Values estimated by a neural network for real and hypothetical materials:

compound	symmetry	system	functional	result
Li2HfGeO5	Ccc2, #37	at T = 300 K	ML-r2SCAN+U	thermal diffusivity due to phonons 2.0 mm²/s
PdAg2Bi	C2/m	-	ML-r2SCAN+rVV10	net spin moment 0.00 μB/atom
LiAgAt2	P3m1	-	ML-r2SCAN + spin-orbit coupling	conduction-band spin splitting 10 meV
HfTaMn4	P-6m2	-	ML-hybrid DFT (HSE06)	estimated band gap including spin-orbit coupling 0.1 eV